Fr4Sr3CaBi4 in P4/nmm, O on Bi's site by ML-HSE (remark: further charges may be stable) -> transition level above valence band (0/-1) 1.29 eV
BeSe2 in R3m, Be_Se by ML-HSE (remark: further charges may be stable) -> transition level above valence band (0/-1) 1.01 eV
stannite-type SnHgCu2Te4, V_Cu by ML-r2SCAN+rVV10 with HSE06 band edges (remark: further charges may be stable) -> transition level above valence band (0/-1) 0.02 eV
YSbSe3 in P21/m, N_Se by ML-HSE (remark: further charges may be stable) -> transition level above valence band (0/-1) 0.02 eV
mercury(II) sulfide in P3221, Li_Hg by ML-DD-RSH-CAM (remark: further charges may be stable) -> transition level above valence band (0/-1) 0.67 eV
Cu14Mg8Si7Te28Se in I-42m, V_Te by ML-HSE (remark: further charges may be stable) -> transition level above valence band (0/-1) 1.26 eV
V3PrO9 in P21/m, La_O by ML-r2SCAN with HSE06 band edges (remark: further charges may be stable; 4f levels left out) -> transition level above valence band (0/-1) 3.47 eV
chalcopyrite SnMgSb2, Co_Mg by ML-r2SCAN+rVV10 with HSE06 band edges (remark: further charges may be stable) -> transition level above valence band (0/-1) 0.72 eV